Machine-learning estimates, not calculations

| Crystal | Functional | Remark | Work of separation per unit area [J/m^2] |
|---|---|---|---|
| monoclinic Cu6Sn5 (100)/orthorhombic TiSi (110) | surrogate r²SCAN+rVV10 | - | 2.35 |
| orthorhombic Cr3C2 (101)/cubic FeCo (110) | surrogate r²SCAN+rVV10 | - | 4.71 |
| cubic K2SiF6 (111)/rhombohedral Cs2O (0001) | surrogate r²SCAN+rVV10 | - | 0.18 |
| Fdd2 PdF4(100) on Fddd RuAl2(001) | surrogate r²SCAN+rVV10 | - | 5.42 |
| I4/mmm Pt2Si(101) on Pnma PbBr2(001) | surrogate r²SCAN+rVV10 | this method failed a lab check: work of separation | 0.65 |
| tetragonal In (001)/hexagonal Zr5Si3 (10-10) | surrogate r²SCAN+rVV10 | - | 2.7 |
| tetragonal CuGaS2 (110)/cubic HfO2 (111) | surrogate r²SCAN+rVV10 | - | 0.7 |
| rhombohedral Ni3Se2 (01-12)/rhombohedral B (01-12) | surrogate r²SCAN+rVV10 | this method failed a lab check: work of separation | 2.13 |
| Fd-3m Bi2Ru2O7(110) on Pm-3n Nb3Pt(110) | surrogate r²SCAN+rVV10 | - | 4.76 |
| cubic Ta (111)/cubic YH2 (111) | surrogate r²SCAN+rVV10 | - | 2.18 |
| orthorhombic TiGe2 (111)/trigonal Sm2O2Se (01-11) | surrogate r²SCAN+rVV10 | this method failed a lab check: work of separation | 0.64 |
| Pm-3m LaCd(110) on Ibam SiS2(100) | surrogate r²SCAN+rVV10 | this method failed a lab check: work of separation | 0.43 |
| tetragonal Pt2Si (101)/hexagonal ZrTe (10-11) | surrogate r²SCAN+rVV10 | - | 2.9 |
| cubic TaIr3 (100)/orthorhombic Ru4Si3 (001) | surrogate r²SCAN+rVV10 | - | 5.05 |
| cubic Li (100)/hexagonal Zr (10-10) | surrogate r²SCAN+rVV10 | - | 1.75 |
| hexagonal TaGe2 (0001)/hexagonal BaAgP (0001) | surrogate r²SCAN+rVV10 | this method failed a lab check: work of separation | 0.93 |
| cubic TbMg (100)/TiO2 (112) (I41/amd) | surrogate r²SCAN+rVV10 | this method failed a lab check: work of separation | 3.05 |
| I4/mmm ZrH2(101) on I-42d AgGaS2(103) | surrogate r²SCAN+rVV10 | this method failed a lab check: work of separation | 1.38 |
| cubic TbHg (100)/tetragonal CuAlTe2 (001) | surrogate r²SCAN+rVV10 | this method failed a lab check: work of separation | 2.06 |
| tetragonal Ta2Ni (110)/rhombohedral RbNdSe2 (10-14) | surrogate r²SCAN+rVV10 | this method failed a lab check: work of separation | 1.85 |
| I4/m Ti5Se4(110) on P-3m1 Sc2C(0001) | surrogate r²SCAN+rVV10 | - | 1.8 |
| cubic Li2S (110)/orthorhombic CaZrO3 (100) | surrogate r²SCAN+rVV10 | - | 1.33 |
| W (110) (Im-3m)/tetragonal Zr2Si (101) | surrogate r²SCAN+rVV10 | - | 4.56 |
| trigonal TiS2 (0001)/rhombohedral CuInO2 (01-12) | surrogate r²SCAN+rVV10 | - | 0.72 |
| hexagonal WN (10-10)/tetragonal Ag4SiO4 (111) | surrogate r²SCAN+rVV10 | this method failed a lab check: work of separation | 0.95 |
| Im-3m V(110) on Pa-3 PtP2(110) | surrogate r²SCAN+rVV10 | this method failed a lab check: work of separation | 4.56 |
| cubic LaMg2 (110)/cubic ZnTe (110) | surrogate r²SCAN+rVV10 | this method failed a lab check: work of separation | 1.52 |
| tetragonal HfH2 (112)/tetragonal Nb5Si3 (100) | surrogate r²SCAN+rVV10 | - | 3.06 |
| tetragonal TiGa3 (001)/cubic Bi2Ru2O7 (100) | surrogate r²SCAN+rVV10 | - | 2.61 |
| hexagonal Cr2AlC (0001)/orthorhombic TiSi (001) | surrogate r²SCAN+rVV10 | - | 4.26 |
| P-3m1 HfTe2(0001) on I4/mmm Gd2BiO2(101) | surrogate r²SCAN+rVV10 | - | 0.61 |
| TaN (10-10) (P-6m2)/cubic NiMnSb (110) | surrogate r²SCAN+rVV10 | - | 1.73 |